O8SiTi3 (space group C222), titanium vacancy; ML-HSE06 (remark: further charges may be stable); transition level above valence band (+1/0) 1.1 eV
BeCd4Se5 (space group I-4), indium-for-cadmium substitution; ML-r2SCAN+rVV10 with HSE06 band edges (remark: further charges may be stable); transition level above valence band (+1/0) 2.0 eV
Hf2N2Se (space group P6_3/mmc), selenium on the nitrogen site; ML-r2SCAN with HSE06 band edges (remark: further charges may be stable); transition level above valence band (+1/0) 1.4 eV
Tb3CuSiSe7 (space group P63), Co on Cu's site; ML-HSE06 (remark: further charges may be stable; 4f levels left out); transition level above valence band (+1/0) 1.3 eV
FeGeLaO5 (space group C2/c), chlorine-for-oxygen substitution; ML-r2SCAN with HSE06 band edges (remark: further charges may be stable); transition level above valence band (+1/0) 3.2 eV
MgO8Zn7 (space group P3m1), chromium-for-zinc substitution; ML-HSE06 (remark: further charges may be stable); transition level above valence band (+1/0) 2.3 eV
B3Ba5BrO9 (space group Pnma), carbon-for-oxygen substitution; ML-HSE06 (remark: further charges may be stable); transition level above valence band (+1/0) 2.3 eV
HgBAsSe (space group R3m), Se vacancy; ML-HSE06 (remark: further charges may be stable); transition level above valence band (+1/0) 0.3 eV
MgCdTeSe (space group Fm-3m), In on Cd's site; ML-r2SCAN+rVV10 with HSE06 band edges (remark: further charges may be stable); transition level above valence band (+1/0) 0.6 eV
CuO5Zr2 (space group Cc), hydrogen at an interstitial site; ML-HSE06 (remark: further charges may be stable); transition level above valence band (+1/0) 2.4 eV
GeMg4Se6 (space group Cc), germanium on the magnesium site; ML-HSE06 (remark: further charges may be stable); transition level above valence band (+1/0) 1.1 eV
AcGaO3 (space group R-3c), actinium vacancy; ML-PBE0 (remark: further charges may be stable); transition level above valence band (+1/0) 0.9 eV